Estimated by a model fitted to DFT

P63/mmc PtSb(10-11) on Cmcm ZrTe5(010) by ML-predicted r2SCAN+rVV10 → work of separation 0.84 J/m²
LaLuO₃ (001) (Pnma)/CdS (110) (F4̄3m) junction by ML-predicted r2SCAN+rVV10 → work of separation 1.27 J/m²
BaMg₂Sb₂ (0001) (P3̄m1)/TiO₂ (101) (P4₂/mnm) junction by ML-predicted r2SCAN+rVV10 → work of separation 0.92 J/m²
LaRh (001) (Cmcm)/Cu₂CdSiTe₄ (001) (I4̄2m) junction by ML-predicted r2SCAN+rVV10 (remark: this method failed a lab check: work of separation) → work of separation 1.44 J/m²
PtAs₂ (110) (Pa3̄)/GeO₂ (110) (P4₂/mnm) junction by ML-predicted r2SCAN+rVV10 → work of separation 0.93 J/m²
Nb₃B₂ (100) (P4/mbm)/Mo₃Si (100) (Pm3̄n) junction by ML-predicted r2SCAN+rVV10 → work of separation 4.6 J/m²
CrSb (101̄0) (P6₃/mmc)/GeTe (100) (Fm3̄m) junction by ML-predicted r2SCAN+rVV10 (remark: this method failed a lab check: work of separation) → work of separation 0.81 J/m²
Nb (110) (Im3̄m)/SrRuO₃ (100) (Pnma) junction by ML-predicted r2SCAN+rVV10 → work of separation 3.5 J/m²
CuInTe₂ (001) (I4̄2d)/Ca₃Ti₂O₇ (100) (Cmc2₁) junction by ML-predicted r2SCAN+rVV10 → work of separation 0.41 J/m²
IrGe (011) (Pnma)/AlInN₂ (010) (Pmc2₁) [wurtzite (10-10)] junction by ML-predicted r2SCAN+rVV10 (remark: this method failed a lab check: work of separation) → work of separation 2.3 J/m²
AlAs (110) (F4̄3m)/SrZrO₃ (001) (Pnma) junction by ML-predicted r2SCAN+rVV10 → work of separation 1.88 J/m²
KCl (100) (Fm3̄m)/SiC (110) (F4̄3m) junction by ML-predicted r2SCAN+rVV10 → work of separation 0.65 J/m²
GaP (110) (F4̄3m)/Ca₃VN₃ (001) (Cmcm) junction by ML-predicted r2SCAN+rVV10 → work of separation 1.4 J/m²
Tc (101̄0) (P6₃/mmc)/BAsO₄ (100) (I4̄) junction by ML-predicted r2SCAN+rVV10 (remark: this method failed a lab check: work of separation) → work of separation 2.2 J/m²
Na₂PtO₂ (010) (Immm)/NaF (100) (Fm3̄m) junction by ML-predicted r2SCAN+rVV10 → work of separation 0.78 J/m²
BaMoO₃ (110) (Pm3̄m)/YPt₃ (110) (Pm3̄m) junction by ML-predicted r2SCAN+rVV10 → work of separation 2.74 J/m²
Be (0001) (P6₃/mmc)/B₆As (011̄2) (R3̄m) junction by ML-predicted r2SCAN+rVV10 (remark: this method failed a lab check: work of separation) → work of separation 2.67 J/m²
W(110) on VSi2(11−21) (C40 structure) by ML-predicted r2SCAN+rVV10 (remark: this method has passed no lab check, and failed one on pairs that react) → work of separation 4.81 J/m²
Pm-3m CoGa(110) on I4/mmm Cs2HgO2(110) by ML-predicted r2SCAN+rVV10 (remark: this method failed a lab check: work of separation) → work of separation 0.6 J/m²
CoAl (100) (Pm3̄m)/ScTe (101̄3) (P6₃/mmc) junction by ML-predicted r2SCAN+rVV10 → work of separation 3.94 J/m²
Mo₃Ge (100) (Pm3̄n)/AlInP₂ (001) (P4̄m2) [zincblende (100)] junction by ML-predicted r2SCAN+rVV10 (remark: this method failed a lab check: work of separation) → work of separation 2.52 J/m²
Pd (111) bonded to ζ-Fe2N-structured W₂C (111) by ML-predicted r2SCAN+rVV10 (remark: this method has passed no lab check, and failed one on pairs that react) → work of separation 4.03 J/m²
MnIr (112) (P4/mmm)/Yb (100) (Fm3̄m) junction by ML-predicted r2SCAN+rVV10 → work of separation 3.09 J/m²
RuAl (110) (Pm3̄m)/Pa (101) (I4/mmm) junction by ML-predicted r2SCAN+rVV10 → work of separation 4.77 J/m²